Machine-learned estimates follow: all values approximate what the named method would give, and none is a calculation or measurement. Some random noise has been added.

The table lists the estimated r2SCAN segregation energy for the Hf_i defect at the buried interface of Sn-covered Si(001) (remark: an idealized interface) as -2.3 eV.
We report the estimated r2SCAN work of separation for thortveitite-type Y2Si2O7(110) coated with Pt3Sn(111), with H at 1/2 monolayer coverage at the boundary (remark: not checked against measurements) as 0.4 J/m2.
In the estimated HSE06 description of the complex formed when the vanadium interstitial joins a monovacancy with four Sn substituted in its first shell in silicon, the capture energy (drop in energy on adding one neutral interstitial to the neutral cluster) is 1.6 eV.
Method: estimated r2SCAN; property: segregation energy (final minus initial energy as the dopant leaves the semiconductor interior for the best interface site); structure: an extra Au atom between lattice sites at the Si(001) face beneath a layer of CaAl2 (remark: an idealized interface); value: -3.0 eV.
For the defect-defect binding energy of an interstitial S atom in the first coordination shell of P occupying one Te site in ZnTe (F-43m) (remark: all defects neutral), estimated HSE06 yields 1.1 eV.
